# A fitted model's guesses for known or invented materials (not first-principles results)

ML-r²SCAN run on V4OGaC2 (P-3) finished: bulk modulus = 211 GPa
ML-r²SCAN run on Cu3Os/a-Al2O3 stack, interfacial oxygen 7 nm⁻² (remark: a learned potential made the glass; this method failed a lab check) finished: effective work function = 5.66 eV
ML-HSE06 run on amorphous S71Ti19Al10 oxynitride with 19% N (remark: a learned potential made the glass) finished: predicted gap with tail states = 3.18 eV
ML-r2SCAN+rVV10 run on P3_121 GaAsO4(01-12) deposited on R3c LiNbO3(11-20) (remark: this method failed a lab check) finished: work of separation = 1.59 J/m²